Estimated by a model fitted to DFT

At the surrogate r²SCAN+rVV10 level, a film of Tm(10-11) on Ni<sub>3</sub>B(010) shows a work of separation of 4.44 J/m².

According to surrogate r²SCAN+rVV10, P4/mbm Hf3Ge2(110) on P6/mmm LaCu2(0001) has a work of separation of 3.53 J/m².

At the surrogate r²SCAN+rVV10 level, a film of Ta<sub>2</sub>Se<sub>3</sub>(10-1) on ZrIr<sub>3</sub>(110) shows a work of separation of 2.1 J/m².

At the surrogate r²SCAN+rVV10 level, P-6m2 WC(10-10) on Pnma BiCuS2(001) (remark: this method failed a lab check: work of separation) shows a work of separation of 1.28 J/m².

According to surrogate r²SCAN+rVV10, a film of Ti(0001) on MgB<sub>4</sub>(100) (remark: this method failed a lab check: work of separation) has a work of separation of 3.52 J/m².

According to surrogate r²SCAN+rVV10, a film of ZnO(11-20) on LaInO<sub>3</sub>(110) has a work of separation of 1.63 J/m².

At the surrogate r²SCAN+rVV10 level, a film of Ta<sub>2</sub>AlC(0001) on tetragonal GeO<sub>2</sub>(101) (remark: this method failed a lab check: work of separation) shows a work of separation of 5.14 J/m².

At the surrogate r²SCAN+rVV10 level, a film of NbAs(001) on Nb<sub>5</sub>Si<sub>3</sub>(100) shows a work of separation of 4.21 J/m².

At the surrogate r²SCAN+rVV10 level, a film of ZnTiO<sub>3</sub>(0001) on SrMg<sub>2</sub>As<sub>2</sub>(0001) shows a work of separation of 1.53 J/m².

According to surrogate r²SCAN+rVV10, a film of Pd<sub>4</sub>S(100) on Sr<sub>2</sub>NI(10-14) (remark: this method failed a lab check: work of separation) has a work of separation of 1.55 J/m².

At the surrogate r²SCAN+rVV10 level, P42/mnm RuO2(110) on Pm-3m FeRh(100) shows a work of separation of 4.23 J/m².

According to surrogate r²SCAN+rVV10, a film of LaMg<sub>3</sub>(110) on cubic CdSe(110) (remark: this method failed a lab check: work of separation) has a work of separation of 1.37 J/m².

According to surrogate r²SCAN+rVV10, a film of Ca(111) on CaMg<sub>2</sub>Bi<sub>2</sub>(0001) (remark: this method failed a lab check: work of separation) has a work of separation of 0.94 J/m².

At the surrogate r²SCAN+rVV10 level, a film of Cd(0001) on cubic HfO<sub>2</sub>(111) (remark: this method failed a lab check: work of separation) shows a work of separation of 0.53 J/m².

According to surrogate r²SCAN+rVV10, a film of CoAl(110) on BaPd(010) has a work of separation of 1.51 J/m².

At the surrogate r²SCAN+rVV10 level, a film of Pt<sub>6</sub>Si<sub>5</sub>(001) on Nb<sub>3</sub>S<sub>4</sub>(10-10) shows a work of separation of 1.86 J/m².

According to surrogate r²SCAN+rVV10, Sc(0001)/TiSi-terminated Ti<sub>5</sub>Si<sub>3</sub>(10−11) (remark: this method has passed no lab check, and failed one on pairs that react) has a work of separation of 3.15 J/m².

According to surrogate r²SCAN+rVV10, a film of Ba<sub>2</sub>ZnBi<sub>2</sub>(010) on RbI(100) has a work of separation of 0.46 J/m².

At the surrogate r²SCAN+rVV10 level, a film of Nb<sub>2</sub>B<sub>3</sub>(111) on GeSe(100) (remark: this method failed a lab check: work of separation) shows a work of separation of 1.45 J/m².

At the surrogate r²SCAN+rVV10 level, Nb(110)/Nb<sub>2</sub>O<sub>5</sub>(100) (remark: this method failed a lab check: a work of adhesion's change between two substrates) shows a work of separation of 3 J/m².

According to surrogate r²SCAN+rVV10, Fd-3m YIr2(100) on Im-3m Mo(110) has a work of separation of 4.51 J/m².

At the surrogate r²SCAN+rVV10 level, Immm Sr2PdO3(001) on Fm-3m CaO(100) shows a work of separation of 1.1 J/m².

At the surrogate r²SCAN+rVV10 level, a film of MnGa(001) on Y<sub>2</sub>C(0001) shows a work of separation of 2.69 J/m².

At the surrogate r²SCAN+rVV10 level, a film of Ca<sub>2</sub>SnO<sub>4</sub>(010) on Cs<sub>2</sub>O(0001) shows a work of separation of 0.56 J/m².

According to surrogate r²SCAN+rVV10, a film of KBr(110) on cubic GaN(110) has a work of separation of 0.7 J/m².

At the surrogate r²SCAN+rVV10 level, I41md NbAs(001) on P-6m2 MoP(10-10) shows a work of separation of 3.74 J/m².

According to surrogate r²SCAN+rVV10, a film of Ti(0001) on CaSnF<sub>6</sub>(01-12) (remark: this method failed a lab check: work of separation) has a work of separation of 3.77 J/m².

According to surrogate r²SCAN+rVV10, Cmcm TlI(010) on P-3m1 Sm2O2S(0001) has a work of separation of 0.37 J/m².

At the surrogate r²SCAN+rVV10 level, a film of Ti<sub>3</sub>B<sub>4</sub>(001) on InTe(100) shows a work of separation of 2.11 J/m².

According to surrogate r²SCAN+rVV10, a film of HoAs(100) on Si(100) (remark: this method failed a lab check: work of separation) has a work of separation of 1.37 J/m².

According to surrogate r²SCAN+rVV10, Fm-3m Cu(110) on F-43m LiZnP(110) (remark: this method failed a lab check: work of separation) has a work of separation of 1.71 J/m².

At the surrogate r²SCAN+rVV10 level, In(101)/ThO<sub>2</sub>(110) (remark: this method failed a lab check: a work of adhesion's change between two substrates) shows a work of separation of 0.79 J/m².